Approximate values from a learned model for possibly hypothetical materials (not first-principles results).

When Ca12Cu6In [Im-3] is calculated with ML-DFT-r2SCAN, the formation energy is -0.11 eV/atom.